Compound	Space group	Theory	Result
monoclinic Na2Lu2US6 (sodium lutetium uranium sulfide)	C2/m	ML-r2SCAN meta-GGA	effective mass of a hole (m*_h) 16.3 m_0
triclinic C5H5O3N	P-1	ML-r2SCAN+rVV10	effective mass of a hole (m*_h) 6.2 m_0
orthorhombic Y3InS6 (yttrium indium sulfide)	Pnnm	ML-HSE06 with spin-orbit coupling where it matters, averaged at 300 K, over all directions	direction-averaged hole mass from HSE06 1.07 m_0
monoclinic BeTlPbBr7 (beryllium thallium lead bromide)	Pm	ML-r2SCAN+rVV10	effective mass of a hole (m*_h) 2.43 m_0
C8H24Cl2N2Ge4	P21/c	ML-r2SCAN+rVV10	effective mass of a hole (m*_h) 5.9 m_0
Ra2Ca9Mg3Te13Se	P-1	ML-r2SCAN+rVV10	effective mass of a hole (m*_h) 0.80 m_0
orthorhombic Cu3O2(AsO4)	Cmc21	ML-r2SCAN meta-GGA	effective mass of a hole (m*_h) 6.9 m_0
Cs4Na2GePb2I18	P-1	ML-r2SCAN+rVV10	effective mass of a hole (m*_h) 1.57 m_0
tetragonal LiMg2GaS4 (lithium magnesium gallium sulfide)	I-42m	ML-r2SCAN+rVV10	effective mass of a hole (m*_h) 1.59 m_0
rhombohedral Rb3Tl2Cl9 (rubidium thallium chloride)	R-3c	ML-r2SCAN+rVV10	effective mass of a hole (m*_h) 2.51 m_0
orthorhombic ordered Cs0.75K0.25Br	Cmmm	ML-r2SCAN+rVV10	effective mass of a hole (m*_h) 2.94 m_0
monoclinic Ag2CdSnTe3Se	Cm	ML-HSE06 with spin-orbit coupling where it matters, averaged at 300 K, over all directions	direction-averaged hole mass from HSE06 0.41 m_0
rhombohedral silver tetrabromomercurate (Ag2HgBr4)	R-3m	ML-r2SCAN+rVV10	effective mass of a hole (m*_h) 1.80 m_0
NiC2O2N2	R3c	ML-r2SCAN meta-GGA	effective mass of a hole (m*_h) 5.6 m_0
triclinic GaPTeSe3	P1	ML-r2SCAN+rVV10	effective mass of a hole (m*_h) 0.69 m_0
Cr5Ga7S17	P3221	ML-HSE06 with spin-orbit coupling where it matters, averaged at 300 K, over all directions	direction-averaged hole mass from HSE06 5.1 m_0
orthorhombic RbBiF4 (rubidium bismuth fluoride)	Pnma	ML-r2SCAN meta-GGA	effective mass of a hole (m*_h) 5.8 m_0
Cu2ZnBaO4	Pca21	an ML model of a calculation of effective masses (r2SCAN on HSE06's structure, without spin-orbit coupling)	avg. m_h* 1.75 m_0
monoclinic Li11Fe5NiO14 (lithium iron nickel oxide)	C2/m	ML-r2SCAN+U	effective mass of a hole (m*_h) 3.9 m_0
Fr2RbGdCl6	Fm-3m	ML-r2SCAN+rVV10	effective mass of a hole (m*_h) 3.6 m_0
Na2ZrTeO6	P21/c	ML-r2SCAN meta-GGA	effective mass of a hole (m*_h) 4.5 m_0
triclinic BaMn3TeP6Se18	P1	ML-r2SCAN+rVV10	effective mass of a hole (m*_h) 4.4 m_0
RbIn3As2F16	Pbcm	ML-r2SCAN meta-GGA	effective mass of a hole (m*_h) 10.6 m_0
BaReO4I	Pmn21	ML-r2SCAN meta-GGA	effective mass of a hole (m*_h) 1.91 m_0
tetragonal Rb2OsI5Cl	I4mm	ML-r2SCAN+rVV10	effective mass of a hole (m*_h) 1.14 m_0
monoclinic Na2MnGeO4	Pc	ML-r2SCAN+U	effective mass of a hole (m*_h) 17.5 m_0
orthorhombic Au2ZnB2O7	Pba2	ML-r2SCAN meta-GGA	effective mass of a hole (m*_h) 3.5 m_0
monoclinic Cs2PbHgO4 (cesium lead mercury oxide)	P2/m	ML-r2SCAN meta-GGA	effective mass of a hole (m*_h) 1.76 m_0
cubic Si(SeO3)2	Pa-3	ML-r2SCAN+rVV10	effective mass of a hole (m*_h) 5.5 m_0
monoclinic Y3PSe6	P21/m	ML-r2SCAN+rVV10	effective mass of a hole (m*_h) 1.16 m_0
CuZn2InSe4	I-4	an ML model of a calculation of effective masses (r2SCAN on HSE06's structure, without spin-orbit coupling)	avg. m_h* 0.78 m_0
monoclinic Fr4CdInICl8	Pm	ML-r2SCAN+rVV10	effective mass of a hole (m*_h) 2.23 m_0